Task: estimate the ML-HSE06 hybrid DFT result for KFe(SO₄)₂ (potassium iron(III) sulfate) in P4̄2₁m, No. 113.
Answer: high-frequency dielectric constant ε_∞ 2.7

Task: estimate the ML-HSE06, on the structure from r²SCAN+U result for Zn2Ni3O5 in Pmmn.
Answer: optical dielectric constant ε_∞ calculated with HSE06 4.7

Task: estimate the ML-r²SCAN+rVV10 and HSE06 result for Ba₂Mg₃O₅ (barium magnesium oxide) in Cmc2₁, No. 36.
Answer: high-frequency dielectric constant ε_∞ 3.3

Q: What does ML-HSE06 hybrid DFT give for K₂GeTe₄ in Pnma, No. 62?
A: The high-frequency dielectric constant ε_∞ is 9.

Q: What does ML-HSE06 hybrid DFT give for AgRb₂PCl₆ in Fm3̄m, No. 225?
A: The high-frequency dielectric constant ε_∞ is 4.2.

Q: What does ML-r2SCAN meta-GGA give for CsRb₂Bi₃O₆ (cesium rubidium bismuth oxide) in R3, No. 146?
A: The high-frequency dielectric constant ε_∞ is 3.7.

Q: What does ML-r²SCAN and PBEsol+U give for Bi5SbTe7S2 in Cm?
A: The high-frequency dielectric constant ε_∞ is 25.

Task: estimate the ML-r2SCAN meta-GGA result for Ca2PbF6 in I4/mmm.
Answer: high-frequency dielectric constant ε_∞ 2.6

Task: estimate the ML-HSE06 hybrid DFT result for Ge₄MnSe₅ in I4̄, No. 82.
Answer: high-frequency dielectric constant ε_∞ 10

Task: estimate the ML-r2SCAN meta-GGA result for Sb₄Te₅P₄Pb₄S₁₃ in Cm, No. 8.
Answer: r2SCAN-calculated ε_inf 10

Q: What does ML-HSE06 hybrid DFT give for Sr₄SnP₄ (strontium tin phosphide) in P4₂/nmc, No. 137?
A: The high-frequency dielectric constant ε_∞ is 7.2.

Q: What does ML-r2SCAN meta-GGA give for Bi₃TaO₇ (bismuth tantalum oxide) in P1̄, No. 2?
A: The high-frequency dielectric constant ε_∞ is 5.7.

Task: estimate the ML-r2SCAN meta-GGA result for NaZnGeO₄H in P2₁2₁2₁, No. 19.
Answer: high-frequency dielectric constant ε_∞ 2.9

Task: estimate the ML-r2SCAN meta-GGA result for SrZn₃S₄ (strontium zinc sulfide) in I4̄2m, No. 121.
Answer: high-frequency dielectric constant ε_∞ 5.3

Q: What does ML-HSE06 hybrid DFT give for In₃AgSnS₇ (indium silver tin sulfide) in P6₃, No. 173?
A: The high-frequency dielectric constant ε_∞ is 6.1.

Q: What does ML-r2SCAN meta-GGA give for Bi₂PdS₄ (bismuth palladium sulfide) in P4/ncc, No. 130?
A: The high-frequency dielectric constant ε_∞ is 12.